Machine-learning estimates, not calculations

Calculations on the titanium–magnesium complex (Ti_Zr–Mg_Zr) in HZO (space group Pc) (alloy in an ordered configuration) with ML-estimated HSE06 yield a pairing energy (Fermi level at the host's own trapped hole's level, > 0 is attractive) of 0.18 eV.
Calculations on the iron–calcium complex (Fe_i–Ca_Mo) in 2H-molybdenum disulphide with surrogate HSE06 yield a pairing energy (Ca_Mo′ + Fe_i• ⇌ (Ca_Mo-Fe_i)×, > 0 is attractive) of 1.8 eV.
Calculations on the selenium–calcium complex (Se_O–Ca_Hf) in m-hafnia with estimated HSE06 yield a pairing energy (neutral defects, > 0 is attractive) of 2.94 eV.
With ML-predicted HSE06, we obtain for Mn on In's site next to N on As's site in CuAu-I ordered InGaAs2 (space group P-4m2) (an ordered alloy) a pairing energy (Mn_In× + N_As× ⇌ (Mn_In-N_As)×, > 0 is attractive) of 0.05 eV.
With ML-predicted HSE06, we obtain for Sc on Zr's site next to W on Zr's site in monoclinic ZrO2 (space group P21/c) a pairing energy (Fermi level at the host's own trapped hole's level, > 0 is attractive) of 0.05 eV.
With estimated HSE06, we obtain for the selenium–boron complex (Se_N–B_Al) in 2H-aluminum nitride a pairing energy (neutral defects, > 0 is attractive) of 1.35 eV.
Calculations on Ge on Ga's site next to Sn on Ga's site in zinc-blende GaAs (space group F-43m) with ML-predicted HSE06 yield a pairing energy (Fermi energy at the conduction band edge, > 0 is attractive) of -0.28 eV.
Calculations on the zinc–tin complex (Zn_La–Sn_La) in rhombohedral LAO (space group R-3c) with ML-HSE06 yield a pairing energy (neutral defects, > 0 is attractive) of 3.91 eV.